Rough figures, taken from calculations and perturbed at random.

Using approximate r2SCAN+rVV10 with HSE06 band edges, we find that the electron barrier from PtTeSe into PtSSe for PtSSe/PtTeSe bilayer is about 1.06 eV.
Approximate r2SCAN+rVV10 with HSE06 band edges | CaI2/MoSi2N4 bilayer | electron barrier from MoSi2N4 into CaI2 | about 1.31 eV
Modelling LaOCl/PtSeS bilayer with approximate r2SCAN+rVV10 with HSE06 band edges, one finds that the electron barrier from PtSeS into LaOCl is 2.5 eV.
In approximate r2SCAN+rVV10 with HSE06 band edges, the electron barrier from MoSeS into SnS associated with SnS/MoSeS bilayer is about 1.14 eV.
[approximate r2SCAN+rVV10 with HSE06 band edges] The electron barrier from ZrS2 into PtSSe for PtSSe/ZrS2 bilayer is 0.75 eV.
Q: What is the approximate r2SCAN+rVV10 with HSE06 band edges electron barrier from SnS into WSe2 for WSe2/SnS bilayer? A: about -0.12 eV.
Here the electron barrier from Cu2WS4 into PtTeSe for PtTeSe/Cu2WS4 bilayer is given by approximate r2SCAN+rVV10 with HSE06 band edges as about -0.70 eV.
